Estimates, from a fitted model

# ML-estimated polycrystalline bulk modulus [GPa]
Fe2 O5 P2 Sc2 Sr3 is 97
Al4 C4 Ge1 is 167
N1 Os3 is 378
Sc₀.₅Zr₀.₆F₃.₄ is 56
La2Dy is 32.0
V₀.₅₉Mo₀.₄₁ is 214
Ca5Sc5O14 is 136
Ir4 P12 Y1 is 182
Mg1 O9 Pb3 Ta2 is 111
Ti₀.₂₃Hf₀.₇₇C is 237
KCoBH6 is 20.7
Li4MnS3 is 45.2
N7F11 is 5.6
P5 Sc2 (C2/c, #15) is 88
S1 Y2 is 74
Ba3MoNbO8.4Se0.1 is 70
N2 Ni1 is 208
Al1 C4 N6 Si1 is 65
Ag1 Sn1 is 62
Ir2 Ni1 is 296
Cu3 Yb1 is 83
Cs1 F3 Zn1 is 43.3
Al1 Fe1 Ge1 V1 is 153
CePdIn5 is 73